Machine-learning estimates, not calculations

monoclinic ZrO<sub>2</sub>, selenium substitutional on oxygen adjacent to a chromium interstitial (Se<sub>O</sub>–Cr<sub>i</sub>) by ML-estimated hybrid DFT (HSE06) (remark: shallow levels aren't counted) -> (3+/2+) defect level above the top of the valence band 1.89 eV
wurtzite GaN [P63mc], interstitial Be next to interstitial Ga by ML-predicted hybrid DFT (HSE06) (remark: shallow levels aren't counted) -> (5+/3+) defect level above the top of the valence band 1.27 eV
baddeleyite-type HfO<sub>2</sub>, carbon interstitial adjacent to a hydrogen interstitial (C<sub>i</sub>–H<sub>i</sub>) by estimated hybrid DFT (HSE06) (remark: shallow levels aren't counted) -> (1-/3-) defect level above the top of the valence band 4.79 eV
3C-SiC, chlorine substitutional on carbon adjacent to a chlorine substitutional on carbon (Cl<sub>C</sub>–Cl<sub>C</sub>) by ML-estimated hybrid DFT (HSE06) (remark: shallow levels aren't counted) -> (3+/2+) defect level above the top of the valence band 1.26 eV
MgO, calcium substitutional on magnesium adjacent to an iron substitutional on magnesium (Ca<sub>Mg</sub>–Fe<sub>Mg</sub>) by ML-predicted hybrid DFT (HSE06) (remark: shallow levels aren't counted) -> (1+/0) defect level above the top of the valence band 3.39 eV
GaAs, carbon substitutional on arsenic adjacent to an iron substitutional on gallium (C<sub>As</sub>–Fe<sub>Ga</sub>) by estimated hybrid DFT (HSE06) (remark: shallow levels aren't counted) -> (1-/2-) defect level above the top of the valence band 0.93 eV
α-quartz SiO<sub>2</sub>, oxygen vacancy defect adjacent to a fluorine interstitial (Vac<sub>O</sub>–F<sub>i</sub>) by estimated hybrid DFT (HSE06) (remark: shallow levels aren't counted) -> (1+/1-) defect level above the top of the valence band 4.61 eV
wurtzite AlN [P63mc], Se on N's site next to Sn on Al's site by ML-predicted hybrid DFT (HSE06) (remark: shallow levels aren't counted) -> (2+/0) defect level above the top of the valence band 3.58 eV
monoclinic Ga<sub>2</sub>O<sub>3</sub>, selenium substitutional on oxygen adjacent to a silicon substitutional on gallium (Se<sub>O</sub>–Si<sub>Ga</sub>) by ML-predicted hybrid DFT (HSE06) (remark: shallow levels aren't counted) -> (6+/5+) defect level above the top of the valence band 0.05 eV
2H-WS<sub>2</sub> [P6<sub>3</sub>/mmc], aluminum substitutional on tungsten adjacent to a phosphorus substitutional on tungsten (Al<sub>W</sub>–P<sub>W</sub>) by ML-estimated hybrid DFT (HSE06) (remark: shallow levels aren't counted) -> (1-/2-) defect level above the top of the valence band 0.56 eV
cubic Y<sub>2</sub>O<sub>3</sub> [Ia-3], nitrogen substitutional on oxygen adjacent to a sodium substitutional on yttrium (N<sub>O</sub>–Na<sub>Y</sub>) by estimated hybrid DFT (HSE06) (remark: shallow levels aren't counted) -> (2+/1+) defect level above the top of the valence band 1.93 eV
HfZrO4 [Pc], In on Zr's site next to La on Zr's site, an ordered alloy by ML-predicted hybrid DFT (HSE06) (remark: shallow levels aren't counted) -> (0/2-) defect level above the top of the valence band 1.21 eV
theta-Al<sub>2</sub>O<sub>3</sub>, aluminum vacancy defect adjacent to an aluminum vacancy defect (Vac<sub>Al</sub>–Vac<sub>Al</sub>) by surrogate hybrid DFT (HSE06) (remark: shallow levels aren't counted) -> (3-/4-) defect level above the top of the valence band 2.63 eV